Predictions of a model fitted to DFT (not calculations)

We ran ML-r2SCAN with HSE06 band edges on F on S's site in AlSiPS (space group P3m1) (in the growth that favours it most) (remark: further charges may be stable) and found that its defect formation energy at the valence band maximum (q = -1) is 3.31 eV. When Li on Mg's site in MgCd3S4 (space group P-43m) (in the growth that favours it most) is calculated with ML-r2SCAN+rVV10 with HSE06 band edges (remark: further charges may be stable), the defect formation energy at the valence band maximum (q = -1) is 1.74 eV. When a Ce_{i} center in RbCeHgO3 (space group Cm) (in the growth limit that most favours this defect) is calculated with ML-r2SCAN with HSE06 band edges (remark: further charges may be stable), the defect formation energy at the valence band maximum (q = -1) is 8.45 eV. We ran ML-r2SCAN+rVV10 with HSE06 band edges on a Cu_{Mg} center in MgHg2Se3 (space group Imm2) (in the growth limit that most favours this defect) (remark: further charges may be stable) and found that its defect formation energy at the valence band maximum (q = -1) is 1.18 eV. When a V_{Li} center in Li2GaBSe4 (space group I-42m) (in the growth limit that most favours this defect) is calculated with ML-r2SCAN with HSE06 band edges (remark: further charges may be stable), the defect formation energy at the valence band maximum (q = -1) is 1.33 eV. When a H_{i} center in Ag2GaAlS4 (space group I-4) (in the growth limit that most favours this defect) is calculated with ML-r2SCAN with HSE06 band edges (remark: further charges may be stable), the defect formation energy at the valence band maximum (q = -1) is 3.88 eV. We ran ML-r2SCAN with HSE06 band edges on a W_{Nd} center in Nd2W2O9 (space group P-1) (in the growth limit that most favours this defect) (remark: further charges may be stable) and found that its defect formation energy at the valence band maximum (q = -1) is 7.17 eV. We ran ML-r2SCAN with HSE06 band edges on interstitial H in Li4TaNb3O12 (space group R3) (in the growth that favours it most) (remark: further charges may be stable) and found that its defect formation energy at the valence band maximum (q = -1) is 6.19 eV. When an O_{S} center in olivine-type magnesium thioaluminate (in the growth limit that most favours this defect) is calculated with ML-r2SCAN with HSE06 band edges (remark: further charges may be stable), the defect formation energy at the valence band maximum (q = -1) is 5.46 eV. When a Eu_{F} center in SrYF5 (space group C2/c) (in the growth limit that most favours this defect) is calculated with ML-r2SCAN with HSE06 band edges (remark: further charges may be stable), the defect formation energy at the valence band maximum (q = -1) is 10.31 eV. When a N_{S} center in BiIn3S4 (space group Cc) (in the growth limit that most favours this defect) is calculated with ML-r2SCAN+rVV10 with HSE06 band edges (remark: further charges may be stable), the defect formation energy at the valence band maximum (q = -1) is 3.01 eV. We ran ML-r2SCAN with HSE06 band edges on an Y_{Ba} center in barium monoxide (space group P6_3/mmc) (in the growth limit that most favours this defect) (remark: further charges may be stable) and found that its defect formation energy at the valence band maximum (q = -1) is 5.39 eV. When a Se_{Be} center in BeZnSe2 (space group P-4m2) (in the growth limit that most favours this defect) is calculated with ML-r2SCAN with HSE06 band edges (remark: further charges may be stable), the defect formation energy at the valence band maximum (q = -1) is 4.01 eV. When an Al_{Sn} center in Cd2SnSiP4 (space group I-4) (in the growth limit that most favours this defect) is calculated with ML-r2SCAN with HSE06 band edges (remark: further charges may be stable), the defect formation energy at the valence band maximum (q = -1) is 1.08 eV. When a Sc_{O} center in tellurium dioxide (space group Pbca) (in the growth limit that most favours this defect) is calculated with ML-r2SCAN+rVV10 with HSE06 band edges (remark: further charges may be stable), the defect formation energy at the valence band maximum (q = -1) is 7.07 eV. We ran ML-r2SCAN with HSE06 band edges on a V_{Cu} center in Sr2CuO2Cl (space group R-3m) (in the growth limit that most favours this defect) (remark: further charges may be stable) and found that its defect formation energy at the valence band maximum (q = -1) is 3.45 eV.